formula; symmetry; case; theory; remark; acceptor ionization energy (1-/0) [eV]
Cs₂KSc₃F₁₂; #166; Co substitutional on Cs (CoCs); ML-r2SCAN with HSE06 band edges; further charges may be stable; 6.83
Ge₂Bi₂Te₅; #164; Bi vacancy defect (VBi); ML-r2SCAN+rVV10 with HSE06 band edges; further charges may be stable; 0.00
K₅GeAs₃; #62; As vacancy defect (VAs); ML-DD-RSH-CAM; further charges may be stable; 1.65
Ti2Ir2BiAs; Pm; C on As's site; ML-HSE; further charges may be stable; 0.24
W₂SeS₃; #6; P substitutional on S (PS); ML-HSE; further charges may be stable; 0.06
AgInSe2; I-42d; Ag vacancy; ML-HSE; further charges may be stable; 0.04
CsNaPtF6; P312; F vacancy; ML-HSE; further charges may be stable; 3.85
Ba₂ZrTiO₆; #225; F substitutional on O (FO); ML-DD-RSH-CAM; further charges may be stable; 4.66
Au₂CdSiSe₄; #31; Au vacancy defect (VAu); ML-r2SCAN with HSE06 band edges; further charges may be stable; 0.05
AlN; P63mc; Co on N's site; ML-HSE; further charges may be stable; 3.30
Sr₃Ga₃SbSi₂O₁₄; #150; Mg substitutional on Ga (MgGa); ML-HSE; further charges may be stable; 1.08
AgGaGeS₄; #82; Sb substitutional on Ge (SbGe); ML-r2SCAN with HSE06 band edges; further charges may be stable; 1.75
Zn₂Si₂SbAs₃; #5; Ga substitutional on Si (GaSi); ML-r2SCAN with HSE06 band edges; further charges may be stable; 0.00
HgInPSe; R3m; Se on P's site; ML-r2SCAN+rVV10 with HSE06 band edges; further charges may be stable; 0.98
SrLaMgTaO₆; #7; Li substitutional on Mg (LiMg); ML-r2SCAN with HSE06 band edges; further charges may be stable; 1.00
Cd2SeS; P-4m2; As on Se's site; ML-HSE; further charges may be stable; 0.87